{"formula": "C₁₀H₁₇Br₂Al₃", "sg": "P2₁", "xc": "ML-r2SCAN+rVV10", "effective mass of electrons [m₀]": 3.2}
{"formula": "K₂YGe₆O₁₅", "sg": "P-1", "xc": "ML-r2SCAN", "effective mass of electrons [m₀]": 3.6}
{"formula": "CaLaO(AlO₃)", "sg": "Pnma", "xc": "ML-r2SCAN", "effective mass of electrons [m₀]": 0.72}
{"formula": "Ba₂GeS₄", "sg": "P2₁/m", "xc": "ML-r2SCAN", "effective mass of electrons [m₀]": 0.85}
{"formula": "Hf3WN6", "sg": "P2221", "xc": "ML-r2SCAN", "effective mass of electrons [m₀]": 0.94}
{"formula": "Ca₂RuF₈", "sg": "C2/m", "xc": "ML-r2SCAN", "effective mass of electrons [m₀]": 31}
{"formula": "Cd₃In₂Se₆", "sg": "R3", "xc": "ML-r2SCAN+rVV10", "effective mass of electrons [m₀]": 0.143}
{"formula": "C₂₂H₃₀Zr₄O₆", "sg": "P-1", "xc": "ML-r2SCAN+rVV10", "effective mass of electrons [m₀]": 11.6}
{"formula": "BiFeCrO₆", "sg": "P4₂nm", "xc": "ML-r2SCAN", "effective mass of electrons [m₀]": 2.66}
{"formula": "Fr₂Te₄Pt₃S₆", "sg": "Fmmm", "xc": "ML-r2SCAN", "effective mass of electrons [m₀]": 0.77}
{"formula": "Rb₂AgAuCl₆", "sg": "I4/mmm", "xc": "ML-r2SCAN+rVV10", "effective mass of electrons [m₀]": 0.38}
{"formula": "H₁₉C₈NO₃", "sg": "Pnma", "xc": "ML-r2SCAN+rVV10", "effective mass of electrons [m₀]": 2.8}
{"formula": "Ra3CrS6", "sg": "Cmc21", "case": "carriers: electrons", "xc": "ML-HSE06 with spin-orbit coupling where it matters, over all directions", "effective mass of electrons [m₀]": 3.4}
{"formula": "TaSiN₂H", "sg": "P3m1", "xc": "ML-r2SCAN", "effective mass of electrons [m₀]": 0.63}
{"formula": "AgHf₂(AsO₄)₃", "sg": "R-3c", "xc": "ML-r2SCAN", "effective mass of electrons [m₀]": 0.46}
{"formula": "K₃NaOs₂O₈", "sg": "C2/m", "xc": "ML-r2SCAN", "effective mass of electrons [m₀]": 10.9}
{"formula": "Li2Sc2TiS6", "sg": "C2/m", "xc": "ML-r2SCAN+rVV10", "effective mass of electrons [m₀]": 1.16}
{"formula": "CrSnIrO6", "sg": "P42nm", "xc": "ML-r2SCAN+U", "effective mass of electrons [m₀]": 2.33}
{"formula": "KTm2Cu3Se5", "sg": "Cmcm", "xc": "ML-r2SCAN", "effective mass of electrons [m₀]": 0.55}
{"formula": "CsNd₂Ag₃S₅", "sg": "Cmcm", "xc": "ML-r2SCAN+rVV10", "effective mass of electrons [m₀]": 0.51}
{"formula": "Ga₂UO₆", "sg": "P-3", "xc": "ML-r2SCAN", "effective mass of electrons [m₀]": 12.1}
{"formula": "Y₃BO₃N₂", "sg": "P-6m2", "xc": "ML-r2SCAN", "effective mass of electrons [m₀]": 0.59}
{"formula": "MnSn₂O₆", "sg": "P4₂/mnm", "xc": "ML-r2SCAN+U", "effective mass of electrons [m₀]": 0.84}
{"formula": "Li₃CuO₃", "sg": "P4₂/mnm", "xc": "ML-r2SCAN", "effective mass of electrons [m₀]": 1.95}